{"compound": "SbI", "space_group": "C2/m", "method": "ML-HSE06 hybrid DFT", "estimated electronic band gap Eg with SOC included [eV]": 0.93}